amorphous Y32Te30Ca22B16 oxynitride with 30% N by ML-r²SCAN (remark: a learned potential made the glass) => static k value 16.5
Ti16Cr7PdRu8 in P-1, (011) surface by ML-r²SCAN => γ_surf 2.48 J m⁻²
amorphous In₀.₄₃Sn₀.₃₂Al₀.₂₅Ox by ML-r2SCAN+rVV10 (remark: a learned potential made the glass) => formation energy per atom (E_form) -2.11 eV per atom
Fe–Co–B glass (56 at.% Fe, 33 at.% Co and 11 at.% B) by ML-r²SCAN (remark: a learned potential made the glass) => ρ 7.87 g/cm^3
bcc Li(110)/hexagonal CdSe(112̄0) Schottky contact by ML-r2SCAN+rVV10 with HSE06 band edges (remark: this method failed a lab check) => n-type Schottky barrier height -0.36 eV
SnS monolayer/NiTe₂ by ML-r2SCAN+rVV10 => unrelaxed work of separation W_sep 0.40 J m⁻²
tetragonal AgPt₄Ca₂Si₃ in P4̄m2, tetragonal by ML-r²SCAN => estimated band gap E_g 0.00 eV
monoclinic MnCuLaSe₃ in P2₁/m, monoclinic by ML-GW (G₀W₀@r2SCAN) => estimated band gap E_g 1.44 eV
monoclinic Sn₃V₂O₈ in P2₁/c, monoclinic by ML-r²SCAN (remark: without LO-TO splitting) => top zone-centre optical mode 902 1/cm
rhombohedral NiS(112̄0)/cubic Cu₃TaSe₄(110) Schottky contact by ML-r2SCAN+rVV10 with HSE06 band edges (remark: this method failed a lab check) => n-type Schottky barrier height 1.76 eV
AlZr–ZrO₂ interface, interfacial oxygen 7 nm⁻² by ML-r²SCAN (remark: a learned potential made the glass; this method failed a lab check) => effective workfunction Φ_eff 3.63 eV
SnS₂ monolayer/Al(100) by ML-r2SCAN+rVV10 => unrelaxed work of separation W_sep 7.55 J m⁻²